# Estimates from a network trained on simulations for possibly hypothetical materials (not first-principles results)

| Formula | Symmetry | Functional | E_f [eV atom⁻¹] |
|---|---|---|---|
| monoclinic SnNp2Mg2Sr4N10 | P21, #4 | ML-r2SCAN | -1.01 |
| orthorhombic ZnCaBaF6 | Imma, #74 | ML-r2SCAN | -3.60 |
| monoclinic InNi8C4 | C2/m, #12 | ML-r2SCAN | 0.08 |
| monoclinic C8H24Cl3N4O4Pd | C2, #5 | ML-r2SCAN+rVV10 | -0.45 |
| monoclinic Zr2Mn2GeRh2 | P21/m, #11 | ML-r2SCAN+rVV10 | -0.65 |
| rhombohedral Al3LaSc2 | R-3m, #166 | ML-r2SCAN | -0.44 |
| orthorhombic P6H3Br3O2 | P212121, #19 | ML-r2SCAN+rVV10 | -0.54 |
| orthorhombic Pd5S | Cmmm, #65 | ML-r2SCAN | -0.11 |
| CaLa2Ni | F222 | ML-r2SCAN | -0.09 |
| Mg4NiMn3O8 | C2/m | ML-r2SCAN | -2.36 |
| monoclinic Ru2Sr2Ge2N | C2/m, #12 | ML-r2SCAN | -0.64 |
| orthorhombic Th4Sb3Te | Cmmm, #65 | ML-r2SCAN | -1.18 |